Approximate values from a learned model for possibly hypothetical materials (not simulated directly)

amorphous Hf60La26Sc14 oxynitride with 19% N
functional: ML-r2SCAN with HSE06's shift
remark: a learned potential made the glass; this method failed a lab check
predicted Tauc gap: 3.87 eV

melt-quenched amorphous Sb56Ge44
functional: ML-r2SCAN with HSE06's shift
remark: a learned potential made the glass; this method failed a lab check
predicted Tauc gap: 0.27 eV

melt-quenched amorphous 46.8CaO-36.3MgO-17Al2O3 (mol%)
functional: ML-r2SCAN with HSE06's shift
remark: a learned potential made the glass; this method failed a lab check
predicted Tauc gap: 4.79 eV

melt-quenched amorphous 66.3HfO2-12.4La2O3-13.5ZrO2-7.9SiO2 (mol%)
functional: ML-r2SCAN with HSE06's shift
remark: a learned potential made the glass; this method failed a lab check
predicted Tauc gap: 5.47 eV

amorphous Sc40Nb39Ti21 oxide
functional: ML-r2SCAN with HSE06's shift
remark: a learned potential made the glass; this method failed a lab check
predicted Tauc gap: 4.28 eV

melt-quenched amorphous Si0.83Mg0.17O0.663N0.778
functional: ML-r2SCAN with HSE06's shift
remark: a learned potential made the glass; this method failed a lab check
predicted Tauc gap: 5.08 eV

melt-quenched amorphous Si0.55Al0.32B0.13O0.676N0.733
functional: ML-r2SCAN with HSE06's shift
remark: a learned potential made the glass; this method failed a lab check
predicted Tauc gap: 5.06 eV

melt-quenched amorphous 65HfO2-19TiO2-16ZrO2 (mol%)
functional: ML-r2SCAN with HSE06's shift
remark: a learned potential made the glass; this method failed a lab check
predicted Tauc gap: 4.36 eV

melt-quenched amorphous Ge17Si6Se56Te21
functional: ML-r2SCAN with HSE06's shift
remark: a learned potential made the glass; this method failed a lab check
predicted Tauc gap: 1.28 eV

melt-quenched amorphous 34.3Nb2O5-45.7HfO2-8.6Ta2O5-11.4ZrO2 (mol%)
functional: ML-r2SCAN with HSE06's shift
remark: a learned potential made the glass; this method failed a lab check
predicted Tauc gap: 4.31 eV

melt-quenched amorphous 72.6P2O5-23SiO2-4.4Nb2O5 (mol%)
functional: ML-r2SCAN with HSE06's shift
remark: a learned potential made the glass; this method failed a lab check
predicted Tauc gap: 4.98 eV

amorphous Ge46Si17S37
functional: ML-r2SCAN with HSE06's shift
remark: a learned potential made the glass; this method failed a lab check
predicted Tauc gap: 0.89 eV

amorphous Hf52Al48 oxide
functional: ML-r2SCAN with HSE06's shift
remark: a learned potential made the glass; this method failed a lab check
predicted Tauc gap: 5.72 eV

melt-quenched amorphous Ti0.43Zr0.34Nb0.23O0.846N0.846
functional: ML-r2SCAN with HSE06's shift
remark: a learned potential made the glass; this method failed a lab check
predicted Tauc gap: 2.92 eV

amorphous Ta59Hf20Ge11Si10 oxide
functional: ML-r2SCAN with HSE06's shift
remark: a learned potential made the glass; this method failed a lab check
predicted Tauc gap: 4.88 eV

melt-quenched amorphous 56In2O3-33Al2O3-11P2O5 (mol%)
functional: ML-r2SCAN with HSE06's shift
remark: a learned potential made the glass; this method failed a lab check
predicted Tauc gap: 3.14 eV